# Values estimated by a neural network for possibly hypothetical materials (not simulated directly)

formula; symmetry; functional; estimated bandgap energy [eV]
Ca5SiSnSb2P4; P21/m, monoclinic; ML-DD-r2SCANH with spin-orbit coupling; 0.89